Values estimated by a neural network for materials that may not exist

## Mn(SiO3)2 [P21/c]
ML-r2SCAN+U and HSE06 results
birefringence: 0.12